NaZn(OH)$_3$ (sodium zinc trihydroxide) (#106) by ML-r²SCAN => ΔE(VB1–VB2) 0.00 eV
Sr2Mg(OH)6 (P3m1) by ML-r²SCAN shifted to the HSE06 gap => Abbe coefficient 62
Pd$_3$Ni$_6$ReVCa (#111) by ML-r²SCAN => C$_{abs}$/V of a small sphere in water (400–700 nm) 11 μm²/μm³
Co$_3$Al$_2$Zr$_{12}$Ge (#123) by ML-r²SCAN => optical dielectric constant (imaginary part, 633 nm) 24
Cu$_5$Co$_2$Ga$_3$La$_6$ (#162) by ML-r²SCAN => maximum local magnetic moment 1.2 Bohr magnetons
NiRa$_2$N$_2$ (#139) by ML-HSE06 => refractive index n 2.4
AuNi$_3$Ge$_3$ (#12) by ML-r²SCAN => resistivity scaling figure of merit ρλ for the best axis 10 ×10⁻¹⁶ Ω m²
Zr2PtSi2 (C2/m) by ML-r²SCAN => stiffness coefficient c$_{12}$ 130 GPa